# Neural-network predictions for known or invented materials (not calculations)

tetragonal HgMg2SiTe4 (I-42m, No. 121) by ML-r2SCAN+rVV10 => highest phonon frequency 353 cm-1
W3Co3Ir2 (Amm2) by ML-r²SCAN => size of the spin polarisation at Fermi level 0.0 %